TiAl7Co4Os4Pt (I-4, tetragonal) was studied in ML-r2SCAN, where its magnetic moment equals 0.001 μB per atom.

Lu3Sc2B2C5 (Cmcm, orthorhombic) was studied in ML-r2SCAN+rVV10, where its magnetic moment equals 0.001 μB per atom.